CaO(100) (Fm-3m) on top of Ca2V2O7(101) (P-1) by ML-r2SCAN+rVV10 (remark: this method failed a lab check) → work per unit area to separate the interface into two free surfaces 0.74 J/m^2
Al(110) (Fm-3m) on top of Li2Te(110) (Fm-3m) by ML-r2SCAN+rVV10 (remark: this method failed a lab check) → work per unit area to separate the interface into two free surfaces 0.51 J/m^2